{"formula": "Th6Ta6Bi2C7", "sg": "P2/m, no. 10", "xc": "ML-r2SCAN", "density of electronic states at ε_F [per eV per atom]": 0.44}
{"formula": "FrIO4", "sg": "I41/a, no. 88", "xc": "ML-r2SCAN", "electron mass m* in the basal (ab) plane [m_e]": 0.7}
{"formula": "YAgS2", "sg": "Imma", "xc": "ML-r2SCAN", "c-axis electron effective mass [m_e]": 0.5}
{"formula": "Sr2VIrO6", "sg": "Fm-3m", "xc": "ML-r2SCAN", "Fermi-level density of states g(E_F) in the presence of SOC [per eV per atom]": 0.28}